However they are worded, all statements below give machine-learned estimates of the named method's results, not calculations or measurements. Some random noise has been added.

ML-estimated HSE06 | one Ta atom in place of a host Ge atom paired with Se occupying one Si site at nearest-neighbour distance in SiGe, ordered as zinc blende (the real alloy is random) | defect-pair binding energy (all species neutral, positive for attraction) | 1.7 eV
When InP with a single As atom replacing P sitting right next to an interstitial Co atom is treated with ML-estimated HSE06, the defect-pair binding energy (all species neutral, positive for attraction) is 0.5 eV.
With exchange and correlation described by ML-estimated r2SCAN, the interface segregation energy (lowest-energy interface site minus semiconductor bulk site) for the Bi-on-Si substitution located at the SiGe(110)/ScNi5 boundary (remark: an idealized interface) is about -1.38 eV.
Result for Ag at a site normally held by Ga and the Bi-on-Ga substitution in adjacent positions in the In0.5Ga0.5As, with In and Ga in alternate (001) planes (the real alloy is mostly random) lattice, ML-estimated HSE06 level, binding energy (neutral pair relative to its separate neutral parts, positive if bound): 1.2 eV.
The ML-estimated HSE06 result for the pair stabilization energy (energy saved by combining two neutral defects into a neutral complex) of a complex of the Zn-on-Si substitution and Ta on the Si sublattice at nearest-neighbour separation in silicon is about 1.4 eV.
What does ML-estimated r2SCAN give for the dopant segregation energy (best interface site relative to the semiconductor interior, negative if the interface is preferred) of the WSi2/SiGe(001) interface with the Ni_i defect (remark: an idealized interface)? about -2.0 eV.
What does ML-estimated r2SCAN+rVV10 give for the relaxed interfacial work of separation of Ru(0001) on rock salt-type MgO(001) with S impurities at 8.0e14 cm⁻² trapped beneath the film (remark: this method failed a lab check: a work of adhesion's change between two substrates)? 0.8 J/m2.
With exchange and correlation described by ML-estimated HSE06, the association energy (energy released on pairing, with all species neutral) for the nearest-neighbour pair of Ru occupying one Ge site and interstitial Mn in SiGe is 1.77 eV.
The value we adopt for the ML-estimated r2SCAN segregation energy (negative when the best interface site is more stable than a site inside the semiconductor) of the S interstitial located at the SiGe(110)/Mo3Ge boundary (remark: an idealized interface) is about -1.8 eV.
Within the ML-estimated r2SCAN approximation, the interfacial dopant segregation energy for one N atom in place of a host Si atom at the buried interface of BaGe6 (relaxed from COD 4341768)-covered Si(001) (remark: an idealized interface) takes the value -2.4 eV.
This section concerns SiGe (F-43m) containing an extra Cr atom between lattice sites and Al at a site normally held by Si as nearest neighbours, whose defect-pair binding energy (all species neutral, positive for attraction) in ML-estimated HSE06 is 1.46 eV.
For the Sb_Si substitutional defect adjacent to Zn on the Ge sublattice in SiGe (F-43m), the binding energy (energy released when two neutral defects form a neutral pair) at the ML-estimated HSE06 level of theory is about 1.8 eV.
In this work, the segregation energy (negative when the best interface site is more stable than a site inside the semiconductor) for an interstitial vanadium atom at the interface of SiGe(001) with an overlayer of Ca5Ge3 (remark: an idealized interface) at the ML-estimated r2SCAN level is -1.4 eV.
Q: What is the ML-estimated HSE06 binding energy (drop in energy from two distant neutral defects to one neutral pair) for C at a site normally held by La and the O monovacancy on neighbouring sites in rhombohedral LaAlO3? A: 1.2 eV.
The ML-estimated r2SCAN data give the interfacial segregation energy for Sc5Si3 on Ge(001) with one Ni atom in an interstitial position at the interface (remark: an idealized interface) as -2.08 eV.
The ML-estimated r2SCAN+rVV10 prediction for the relaxed work of separation (cost per unit area of detaching the film, with the impurity on the more favourable face) of the Pt(001)-on-Pd-ended PdCoO2(0001) (delafossite structure) interface carrying 0.45 ML of N (remark: this method has passed no lab check, and failed one on pairs that react) is about 3.37 J/m2.
